Estimates for ideal, clean interfaces

ML-estimated r2SCAN+rVV10 gives a Zr (10-10) [P6<sub>3</sub>/mmc]/C (0001) [P6<sub>3</sub>/mmc] junction a work of separation of 1.1 J/m².